1. Co2Ir5Ge (P1, #1): ML-DFT-r2SCAN intraband plasma frequency 2.69 eV